Estimates from a network trained on simulations for real and hypothetical materials (not simulated directly).

Calculations on HoB3O6 in R-3, no. 148 (at 300 K) with ML-DFT (r2SCAN) yield a phonon thermal conductivity of the isotopically pure crystal of 3.18 W/mK. Calculations on Ba2BiBS5 in Pnma, no. 62 with ML-r²SCAN+rVV10 yield a CBM effective mass of 1.06 m₀. With ML-DFT (r2SCAN), we obtain for a (1-10)-oriented surface of KLaBiSb3O11 in P-1, no. 2 an ionization potential (IP) of 5.79 eV. Calculations on the Mo3Si/F-terminated diamond(110) contact with ML-DFT (r2SCAN) yield an interfacial energy of -2.33 J/m^2. Calculations on P63/mmc K3Sb(0001) on Pm-3m BaSnO3(110) with ML-r²SCAN+rVV10 (remark: this method failed a lab check) yield a work of separation per unit area of 0.80 J/m^2. With ML-r²SCAN with HSE06 band edges, we obtain for the W5Si3/3C-SiC(110) contact (remark: this method failed a lab check) an electron injection barrier of 0.54 eV. With ML-DFT (r2SCAN), we obtain for Mg2AlVN4 in I-4, no. 82 a bulk modulus of 161 GPa. With ML-r²SCAN+U, we obtain for one iron and one zinc atom with their lattice sites swapped in ZnFeGe2O6 in R-3, no. 148 (charge: 0) a site-exchange energy for two neighboring atoms of 0.05 eV. Calculations on Co on GaN(000-1) with ML-DFT (r2SCAN) yield an interfacial energy of 2.75 J/m^2. Calculations on a (40-1)-oriented surface of Mg3Sc2GeS4 in Cm, no. 8 with ML-DFT (r2SCAN) yield a surface energy of 0.61 J/m^2. With ML-DFT (r2SCAN), we obtain for a-Al–Si–La–O (15.7 at.% Al, 12.7 at.% Si, 9 at.% La and 62.5 at.% O) (remark: a learned potential made the glass) a ΔEf of -3.23 eV per atom. Calculations on Zr5Al3O in P4/nmm, no. 129 with ML-DFT (r2SCAN) yield a shear modulus of 65 GPa. With ML-r²SCAN+rVV10 with HSE06 band edges, we obtain for cubic Na3OCl(100)/tetragonal CuPN2(101) a valence band lineup (film measured from the substrate) of -0.82 eV. Calculations on Cu2MgCo in Fm-3m, no. 225 with ML-PBEsol with spin–orbit coupling yield an intrinsic resistivity at 300 K of 9.4 micro-ohm cm. With ML-r²SCAN+rVV10 with HSE06 band edges, we obtain for the Ag(100)/1L Bi2Te3 junction (remark: this method failed a lab check) an electron injection barrier of -0.81 eV. With ML-r²SCAN+rVV10 with HSE06 band edges, we obtain for the Rh(111)/1L MoS2 junction (remark: this method failed a lab check) an electron injection barrier of 0.86 eV. Calculations on Sc4Ge4NO2F27 in P1, no. 1 with ML-r²SCAN and r²SCAN+rVV10 yield an electronic contribution to the dielectric constant of 2.23. With ML-DFT (r2SCAN), we obtain for the amorphous ZrO2–crystalline OsW interface (remark: a learned potential made the glass; this method failed a lab check) an effective workfunction Φ_eff of 4.25 eV. Calculations on amorphous SiO2/HfO2 with an oxide layer of 75% Te and 25% Mg with ML-DFT (r2SCAN) (remark: a learned potential made the glass; this method failed a lab check; the HfO2 is largely crystalline) yield a shift in threshold voltage of -0.727 V. Calculations on Cl on S's site in CuNbS3 in Pnma with ML-hybrid DFT (HSE06) (remark: further charges may be stable) yield an ε(+1/0) − Ev of 0.81 eV. Calculations on P-3m1 BaMg2P2(0001) on R-3m CuInO2(11-20) with ML-r²SCAN+rVV10 with HSE06 band edges yield a valence band lineup (film measured from the substrate) of 0.53 eV. With ML-DFT (r2SCAN), we obtain for a (130)-oriented surface of MgSc3O5 in Cmcm, no. 63 a vacuum work function of 2.35 eV. Calculations on a-GeSiTeSe (atomic ratio Ge:Si:Te:Se = 29:8:53:10) with an ML model of a learned potential yield a ρ of 4.89 g/cm³. Calculations on a-Si–Y–Ti–O–N (19.7 at.% Si, 15.6 at.% Y, 1.9 at.% Ti, 55.3 at.% O and 7.5 at.% N) with ML-hybrid DFT (HSE06) (remark: a learned potential made the glass) yield an estimated bandgap energy with band tails included of 4.13 eV. Calculations on a (100)-oriented surface of HoInF6 in Fm-3m, no. 225 with ML-DFT (r2SCAN) (remark: 4f levels left out) yield an ionization potential (IP) of 9.64 eV. Calculations on the (10-17) surface of TlCu3S2 in R-3m with an ML model of the study of adsorption in HSE06 (starting from r²SCAN+rVV10's structures) yield a CO adsorption energy (HSE06) of -0.44 eV. With ML-RPBE, we obtain for a (100)-oriented surface of Cr3Y7 in C2/m, no. 12 a H adsorption energy (RPBE) of -0.84 eV. With ML-r²SCAN+D3, we obtain for a-GaGeS (atomic ratio Ga:Ge:S = 8:6:86) (remark: a learned potential made the glass) a ΔEf of -0.11 eV per atom. With ML-r²SCAN+rVV10, we obtain for a-Si–La–B–O (17.5 at.% Si, 10.9 at.% La, 8 at.% B and 63.5 at.% O) (remark: a learned potential made the glass) an elastic modulus of 64 GPa. Calculations on Mn3Cr3W2O16 in P1, no. 1 with ML-r²SCAN+U yield a hole eff. mass of 5.4 m₀. Calculations on Y2In on Si(111), with segregated Sn with ML-r²SCAN with HSE06 band edges (remark: this method failed a lab check) yield an electron injection barrier of 0.28 eV. With ML-DD-r²SCANH with spin-orbit coupling, we obtain for SrHfSiSb6O14 in P-1, no. 2 an estimated band-gap energy of 4.63 eV.